The following values are all machine-learning estimates of the named functional's results, rather than calculations or measurements. Some random noise has been added.

The surrogate HSE06 result for the neutral-state binding energy of one Li atom in place of a host Zn atom as a nearest neighbour of Mo substituting for Zn in ZnO (P63mc) is 3.3 eV.
As for S occupying one Si site where amorphous Y0.8Sr0.2O1.4 meets Si(001) (remark: an idealized interface; a learned potential made the glass), the minimum segregation energy (interface minus semiconductor interior, at the most favourable site) with surrogate r2SCAN comes out at about -0.59 eV.
Question: For a defect pair in bulk 2H-MoS2 with Cl at an interstitial site next to Ru occupying one Mo site, what is the pair binding energy (neutral charge states, negative if unbound) in surrogate HSE06? Answer: about 0.90 eV.
Next is a single O interstitial at an interface site in the ReSi/Si(111) stack (remark: an idealized interface), where surrogate r2SCAN puts the segregation energy (minimum dopant energy over interface sites minus its energy within the semiconductor) at -0.07 eV.
For an overlayer of Sr(001) on CrB-type YSi(010) with 1.3e15 atoms/cm² of Si at the buried interface (remark: this method has passed no lab check, and failed one on pairs that react), the film-substrate work of separation (including relaxation, with the impurity remaining on the surface where it is more stable) at the surrogate r2SCAN+rVV10 level of theory is 1.5 J/m2.
For the P_Si substitutional defect placed at the WB (relaxed from COD 9008954)-on-Si(110) interface (remark: an idealized interface), surrogate r2SCAN gives the segregation energy per dopant atom as -0.7 eV.
